| Formula | Space group | Theory | Electronic polarizability [Å³ per formula unit] |
|---|---|---|---|
| Sb2O2Se | R3m | ML-r²SCAN and r²SCAN+rVV10 | 16.6 |